Machine-learning estimates, not calculations

| formula | theory | remark | W_sep [J m-2] |
|---|---|---|---|
| Cu3Au(111) on Li-ended LiAlO2(101) (γ-LiAlO2 structure) | surrogate r2SCAN+rVV10 | this method failed a lab check: a work of adhesion's change between two substrates | 0.64 |